# ML estimates for real and hypothetical materials (not calculations)

formula	symmetry	theory	remark	result
CsNaLaNbO$_{5}$	#129	ML-DFT-r2SCAN	-	static relative permittivity 14
amorphous SiO$_{2}$/HfO$_{2}$ gate stack with 50% Sn–50% Sc oxide dipole layer	-	ML-DFT-r2SCAN	a learned potential made the glass; this method failed a lab check; the HfO2 is largely crystalline	change in threshold voltage -0.10 V